| compound | space group | case | theory | result |
|---|---|---|---|---|
| Sr₄ZnGa | P1̄, triclinic | (010)-oriented surface | ML-RPBE | hydrogen adsorption energy calculated with the RPBE functional -0.53 eV |
| K₄Tm₄ZrTi₃Se₁₆ | P1, triclinic | (120)-oriented surface | ML-RPBE | energy of adsorption of H₂O (GGA-RPBE) -0.74 eV |
| NiIr₇ | Pmma, orthorhombic | (001)-oriented surface | ML-RPBE | hydrogen adsorption energy calculated with the RPBE functional -0.44 eV |
| Sc3Au2Ge | Fddd | (110) surface | ML-r²SCAN | DFT-r2SCAN adsorption energy of atomic hydrogen -0.71 eV |
| Zr₅Pb₃Eu | P6₃/mcm, hexagonal | (0001)-oriented surface | ML-BEEF-vdW, on RPBE's structures | H adsorption energy (BEEF-vdW) -1.06 eV |
| KCeP₄O₁₂ | P2₁, monoclinic | (110)-oriented surface | ML-RPBE | energy of adsorption of OOH (GGA-RPBE) 3.57 eV |
| Ta₄CuSi | I422, tetragonal | (001)-oriented surface | ML-r²SCAN | DFT-r2SCAN adsorption energy of atomic hydrogen -1.14 eV |
| Pr₂Zn₁₂Ga₅ | R3̄m, rhombohedral | (112̄0)-oriented surface | ML-r²SCAN | CO adsorption energy using the regularized-restored SCAN (r²SCAN) functional -0.88 eV |
| Al₂Ag₅As₂ | P4/mmm, tetragonal | (100)-oriented surface | ML-RPBE | energy of adsorption of CO (GGA-RPBE) -0.24 eV |
| MoSb2O6 | Aea2 | (110) surface | ML-RPBE | hydrogen adsorption energy calculated with the RPBE functional -0.17 eV |
| Ga₇AgSi₁₆ | F222, orthorhombic | (310)-oriented surface | ML-RPBE | hydrogen adsorption energy calculated with the RPBE functional -0.55 eV |
| Cu₂ZnGeSeS₃ | Cm, monoclinic | (010)-oriented surface | an ML model of the study of adsorption in HSE06 (starting from r²SCAN's structures) | CO adsorption energy (HSE06) -0.64 eV |
| Sr₂BeP₂ | Cmc2₁, orthorhombic | (130)-oriented surface | ML-r²SCAN | DFT-r2SCAN adsorption energy of atomic oxygen -0.92 eV |
| tricobalt nitride | P6̄m2, hexagonal | (101̄0)-oriented surface | an ML model of the study of adsorption in HSE06 (starting from r²SCAN's structures) | ΔE_H* (HSE06) -0.72 eV |
| Sc₂ZrN₃ | Immm, orthorhombic | (130)-oriented surface | an ML model of the study of adsorption in HSE06 (starting from r²SCAN's structures) | ΔE_H* (HSE06) 0.08 eV |
| Ni3IrSi4 | P21/m | (30-2) surface | ML-RPBE | nitrogen adsorption energy calculated with the RPBE functional 0.21 eV |
| Hf₆Ni₈Be₁₅ | Fm3̄m, cubic | (100)-oriented surface | ML-RPBE | nitrogen adsorption energy calculated with the RPBE functional -2.82 eV |
| BaVSe₄ | P2₁/c, monoclinic | (010)-oriented surface | ML-RPBE | energy of adsorption of OH (GGA-RPBE) 0.49 eV |
| Ru21Zn2B6 | Fm-3m | (321) surface | ML-r²SCAN | DFT-r2SCAN adsorption energy of atomic nitrogen -1.24 eV |
| InCo₆As₄ | P6̄m2, hexagonal | (202̄1)-oriented surface | ML-RPBE | nitrogen adsorption energy calculated with the RPBE functional -0.08 eV |
| Hf₂₈Ta₃Ga₇N₁₅ | Pmm2, orthorhombic | (001)-oriented surface | ML-r²SCAN | H₂O adsorption energy using the regularized-restored SCAN (r²SCAN) functional -0.88 eV |
| ZnZrAg | P4/nmm, tetragonal | (111)-oriented surface | ML-r²SCAN | OH adsorption energy using the regularized-restored SCAN (r²SCAN) functional -1.98 eV |
| Ca2Au3Ga2 | Cmcm | (130) surface | ML-RPBE | energy of adsorption of CH₃ (GGA-RPBE) 0.76 eV |
| YAg2Zn10 | Fmmm | (110) surface | ML-RPBE | nitrogen adsorption energy calculated with the RPBE functional -0.14 eV |
| Pt3Ag2Au4 | Cm | (100) surface | an ML model of the study of adsorption in HSE06+D4 (starting from r²SCAN's structures) | adsorption energy of chlorine from HSE06 with the D4 dispersion correction -0.59 eV |
| HoPd₂Zn | Pnma, orthorhombic | (101)-oriented surface | ML-RPBE | energy of adsorption of CH₃ (GGA-RPBE) 0.65 eV |
| Ir₂Co₁₃ | P1̄, triclinic | (1̄13)-oriented surface | ML-r²SCAN | NH₃ adsorption energy using the regularized-restored SCAN (r²SCAN) functional -1.07 eV |
| Ca₄ZnO₅ | Cmc2₁, orthorhombic | (150)-oriented surface | ML-r²SCAN | NH₃ adsorption energy using the regularized-restored SCAN (r²SCAN) functional -1.02 eV |
| YMg₃Rh | P2₁/m, monoclinic | (310)-oriented surface | an ML model of the study of adsorption in HSE06 (starting from r²SCAN's structures) | ΔE_Cl* (HSE06) -2.48 eV |
| HfTa₆TiN₈ | Pm3̄m, cubic | (210)-oriented surface | ML-r²SCAN | OH adsorption energy using the regularized-restored SCAN (r²SCAN) functional -1.89 eV |
| Mn8Al | I4/mmm | (001) surface | ML-r²SCAN | DFT-r2SCAN adsorption energy of atomic hydrogen -0.54 eV |
| Ca2TiCo2Ni2P4 | Imm2 | (110) surface | ML-RPBE | hydrogen adsorption energy calculated with the RPBE functional -0.53 eV |